Surrogate-model predictions

surrogate r²SCAN+rVV10 gives P-31m BaSb2O6(11-20) on Pm-3m CsBr(100) a work of separation of 0.59 J/m².
surrogate r²SCAN+rVV10 gives the interface between Ag(111) and BaO-terminated BaSnO3(001) (cubic perovskite structure) (remark: this method failed a lab check: a work of adhesion's change between two substrates) a work of separation of 0.57 J/m².
surrogate r²SCAN+rVV10 predicts that rhombohedral RbErO2(0001) on monoclinic ZnV2O6(10-1) has a work of separation of 0.47 J/m².
surrogate r²SCAN+rVV10 gives cubic Nb3Al2C(100) on tetragonal Pd4Se(001) a work of separation of 4.7 J/m².